README: all listed values are machine-learned estimates of what the stated method would give and should not be cited as calculations or measurements. Some random noise has been added.

System: a rhenium–tin defect pair (ReIn–SnIn) in CuAu-I ordered In0.5Ga0.5As (#115, ordered alloy phase); functional: ML-hybrid DFT (HSE06); E_b for neutral defects (positive if bound): about -0.1 eV.
In ML-hybrid DFT (HSE06), the binding energy (positive if they attract) (between neutral defects) associated with a H-for-O substitution next to a Zr-for-Sc substitution (HO–ZrSc) in cubic scandium oxide (Ia-3) is about 2.1 eV.
The short answer is that the ML-DFT (r2SCAN) energy of segregation (dopant at the optimal interface site minus dopant in the semiconductor) for the S_Si substitutional defect in the interfacial region of amorphous In₀.₈Nb₀.₂O₁.₇/Si(100) (remark: an idealized interface; a learned potential made the glass) is -0.8 eV.
The ML-DFT (r2SCAN) number for the relaxed interfacial work of separation of the Ti(0001)/CaF₂(111) (fluorite structure) junction incorporating C at 6.7 atoms per nm² (remark: not checked against measurements) is about 0.8 J m⁻².
ML-DFT (r2SCAN) segregation energy for an interstitial Ni atom sitting between the amorphous Y₀.₉Hf₀.₁O₁.₅₅ film and the SiGe₃(001) surface (remark: an idealized interface; a learned potential made the glass): about 0.0 eV.
This section concerns a substitutional Ag impurity adjacent to Ru in an interstitial position (Ag$_\text{Ge}$–Ru$_\text{i}$) in diamond-cubic Ge, whose association energy (neutral defects, positive if bound) in ML-hybrid DFT (HSE06) is 1.8 eV.
Within ML-hybrid DFT (HSE06), the binding energy (positive if they attract) (between neutral defects) for P on O's site next to Ta on Al's site in α-Al2O3 (R-3c) comes to 5.44 eV.
The ML-hybrid DFT (HSE06) value of the binding energy (isolated defects minus complex) for neutral pair from neutral constituents for a zinc interstitial next to a molybdenum-on-zirconium substitution (Zn<sub>i</sub>–Mo<sub>Zr</sub>) in monoclinic zirconium oxide (P2<sub>1</sub>/c) is 3.1 eV.
The short answer is that the ML-r2SCAN+rVV10 work of separation (relaxed separated slabs minus the joined interface, per unit area, with the impurity on its preferred side) for Al(111) bonded to TaB(101) (CrB structure) with O impurities at 1.2e15 cm⁻² in between (remark: this method has passed no lab check, and failed one on pairs that react) is 1.1 J m⁻².
For the Cl_i–In_Ga center in gallium arsenide (GaAs), the ML-hybrid DFT (HSE06) complex binding energy for neutral defects (isolated defects minus complex) is about -0.1 eV.
Density functional theory with ML-r2SCAN+rVV10 puts the interfacial work of separation for Ta₂C(01-12) (anti-CdI2 structure) coated with Bi(0001), with a sheet density of 5.9e14 H atoms per cm² at the boundary (remark: this method has passed no lab check, and failed one on pairs that react) at 1.1 J m⁻².
Modelling the (Clᵢ–Bi_S) defect complex in 2H-MoS₂ with ML-hybrid DFT (HSE06), one finds that the pairing energy for neutral defects (positive = bound) is 0.13 eV.
Density functional theory with ML-hybrid DFT (HSE06) puts the pairing energy (isolated defects minus complex) for neutral pair from neutral constituents for a Sb_{Si}-Co_{Si} pair in Si-I at about 1.7 eV.
ML-hybrid DFT (HSE06) predicts the binding energy (positive if they attract) (between neutral defects) for a pair made of a substitutional antimony dopant and iron in an interstitial position in diamond cubic Si to be 0.3 eV.
For an interface holding 12.0 atoms/nm² of S between Mo(110) and Sr-terminated SrHfO₃(010) (orthorhombic perovskite structure) (remark: this method failed a lab check: a work of adhesion's change between two substrates), the work of adhesion (energy per area to part the interface into relaxed surfaces, leaving the impurity where the energy is lower) at the ML-r2SCAN+rVV10 level of theory is 0.7 J m⁻².
